Estimates for ideal, clean interfaces

Crystal & Theory & Remark & Work of separation [J/m²] \\
\hline
orthorhombic indium(I) bromide (010) deposited on titanium dioxide (100) [P4$_{2}$/mnm] & estimated r2SCAN+rVV10 & - & 0.3 \\
hexagonal strontium (0001) deposited on γ-Ni (111) & estimated r2SCAN+rVV10 & - & 2.5 \\
MAX-phase Zr$_{2}$InN (0001) deposited on cubic YIr$_{2}$ (100) & estimated r2SCAN+rVV10 & - & 4.2 \\
rhombohedral alumina (0001) deposited on β-Zr$_{2}$N$_{2}$S (0001) & estimated r2SCAN+rVV10 & - & 1.3 \\
B2 LiTl (110) deposited on cubic YPt$_{3}$ (100) & estimated r2SCAN+rVV10 & - & 3 \\
cubic thorium mononitride (100) deposited on half-Heusler yttrium platinum antimonide (110) & estimated r2SCAN+rVV10 & this method failed a lab check: work of separation & 1.8 \\
Pm-3m FeNi3(111) on F-43m BeS(110) & estimated r2SCAN+rVV10 & this method failed a lab check: work of separation & 1.4 \\
rhombohedral barium titanate (11$\bar{2}$0) deposited on tetragonal copper gallium diselenide (110) & estimated r2SCAN+rVV10 & - & 1.1 \\
rock-salt niobium nitride (100) deposited on body-centered cubic tungsten (110) & estimated r2SCAN+rVV10 & - & 3.8 \\
cubic praseodymium dihydride (110) deposited on rhombohedral Ba$_{3}$As$_{2}$O$_{8}$ (01$\bar{1}$2) & estimated r2SCAN+rVV10 & this method failed a lab check: work of separation & 1.2 \\
B2 NdHg (100) deposited on cubic Co$_{2}$MnSi (211) & estimated r2SCAN+rVV10 & - & 3.2 \\
CrB-type tantalum monoboride (010) deposited on tetragonal tetrapalladium sulfide (001) & estimated r2SCAN+rVV10 & - & 5.4 \\